1. SnAl4As4S [Pmn21]: ML-GW (G0W0@r²SCAN) predicted band-gap energy 1.95 eV
2. Rb3Na3Ta2O8 [I41/amd]: ML-DFT-r2SCAN electronic part of the relative permittivity (εel) 2.66
3. Ba2SnB(20-23) surface [P63/mmc]: ML-DFT-r2SCAN ΔE_ads(CO) at the r²SCAN level -1.26 eV
4. BaSnO3/LaScO3 on BiGa0.25Sc0.75O3(001): an ML model of a dielectric-dependent hybrid with spin–orbit coupling (remark: this method failed a lab check) conduction-band offset (LaScO3 minus BaSnO3) 3.26 eV
5. amorphous Ga34Nb31Ba22Hf13 oxide: ML-r²SCAN+rVV10 (remark: a learned potential made the glass) E-modulus 71 GPa
6. body-centered cubic V(100)/orthorhombic Rb2Se3(010) Schottky contact: ML-r²SCAN+rVV10 with HSE06 band edges (remark: this method failed a lab check) n-type Schottky barrier height 0.31 eV
7. CsMg2Ge14AsS19 [P21/c]: ML-r²SCAN+rVV10 average linear thermal expansion coefficient at room temperature 13.5 10⁻⁶/K
8. MnTaNb2S6(100) surface [P1]: ML-r²SCAN+rVV10 surface energy 0.78 J/m²
9. amorphous 44MgO–41SiO2–15TiO2 (mol%): ML-DFT-r2SCAN (remark: a learned potential made the glass) formation energy -2.97 eV atom⁻¹
10. Cr6GaSi [Pm-3]: ML-DFT-r2SCAN plasma frequency 2.58 eV
11. MnNbCl6 [P-31c]: ML-r²SCAN+U+rVV10 bulk modulus K 20.2 GPa
12. ZrCl(211) surface [P4/mmm]: ML-r²SCAN+rVV10 surface energy 0.63 J/m²
13. ScTi3N5 [P-1]: ML-DFT-r2SCAN average linear thermal expansion coefficient at room temperature 8.8 10⁻⁶/K
14. V3Cr3Ni2(113) surface [Cmmm]: an ML model of the study of adsorption in HSE06+D4 (starting from r²SCAN's structures) HSE06+D4 adsorption energy of chlorine -2.52 eV
15. monolayer Sb2Te3 on Y(0001): ML-r²SCAN+rVV10 with HSE06 band edges (remark: this method failed a lab check) n-type Schottky barrier height -0.13 eV
16. ThNiCu2(0001) surface [R-3m]: an ML model of the study of adsorption in HSE06+D4 (starting from r²SCAN's structures) HSE06+D4 adsorption energy of hydrogen -0.82 eV
17. ZrN in contact with Si(100), with interfacial Al: ML-r²SCAN with HSE06 band edges (remark: this method failed a lab check) n-type Schottky barrier height 0.52 eV
18. BaSi2O5 [Pnma], gallium replacing silicon (Ga(Si)), growth conditions giving the lowest defect formation energy: ML-r²SCAN with HSE06 band edges (remark: further charges may be stable) ΔHf (EF = E_VBM + Eg/2) 0.81 eV
19. MgBeAl3BO8 [Pmn21]: ML-DFT-r2SCAN bulk modulus K 211 GPa
20. LiLaTe2 [R-3m]: ML-DFT-HSE06 εs 21.2
21. Li2Mg3Ga2SnSe6S3 [P-3m1]: ML-r²SCAN+rVV10 (remark: without LO-TO splitting) highest phonon wavenumber at q = 0 (without LO–TO splitting) 419 cm⁻¹
22. Sr3Cu2O4F2 [I4/mmm]: ML-DFT-r2SCAN electron effective mass m* 1.00 m_e
23. tetragonal TiAl(110)/orthorhombic Si2CN4(100) junction: ML-r²SCAN+rVV10 (remark: this method failed a lab check) W_sep 1.80 J/m²
24. Cu2Si2Se3S2 [Cm]: ML-DFT-HSE06 predicted band-gap energy 1.93 eV